Rough figures, taken from calculations and perturbed at random

[approximate HSE06 hybrid DFT] monoclinic HfO2, Sc replacing Hf adjacent to an O vacancy defect: pairing energy (isolated defects minus complex) for neutral defects = 4.15 eV